Rough figures, taken from calculations and perturbed at random

Compound  Space group  Case  Method  Remark  Result
HfO2  Pca21  Ti on Hf's site next to Y on Hf's site  approximate HSE06  -  binding energy (positive if they attract) (Ti_Hf(0) + Y_Hf(-1) → Ti_Hf–Y_Hf(-1)) -0.1 eV
low quartz (silicon dioxide)  -  K interstitial paired with substitutional Ga on the Si site  approximate HSE06  -  binding energy (positive if they attract) (Fermi level at the valence band's top) -0.07 eV
aluminium oxide  R$\bar{3}$c  $\mathrm{V_{Al}}$-mediated $\mathrm{Be_{Al}}$ diffusion, corundum, -4 charge state  approximate r²SCAN  The guest and the vacancy have formal charges of one sign, so they may repel, and be kept together only by the definition  migration barrier (within the (0 0 1) plane) 2.24 eV
diamond cubic elemental silicon  Fd$\bar{3}$m  Si self-interstitial paired with a substitutional Te dopant  approximate HSE06  the host may rearrange around Te_Si–Si_i(0)  binding energy (positive if they attract) (Fermi level at the conduction band's bottom) 2.33 eV
boron nitride  P6$_{3}$/mmc  diffusion of interstitial Cu, hexagonal, +1 charge state  approximate r²SCAN  The lowest form's or the saddle's largest moves, in the smaller cell and then in HSE06, add up to over 0.8 Å, so HSE06's value is less sure  migration barrier (within the (0 0 1) plane) 0.35 eV
bromellite (beryllia)  -  O vacancy paired with substitutional F on the O site  approximate HSE06  -  transition level below conduction band (+3/+1) 6.18 eV
4H-carborundum  -  C vacancy paired with substitutional Sc on the Si site  approximate HSE06  -  transition level above valence band (0/-1) 2.19 eV
β-gallia  C2/m  substitutional Si on the Ga site paired with substitutional Ca on the Ga site  approximate HSE06  -  binding energy (positive if they attract) (Ca_Ga(-1) + Si_Ga(+1) → Ca_Ga–Si_Ga(0)) 0.57 eV
gallium(III) phosphide  F$\bar{4}$3m  diffusion of interstitial Mn, zinc-blende, neutral, unpaired electrons: 3  approximate HSE06  -  migration barrier (in all three dimensions) 0.49 eV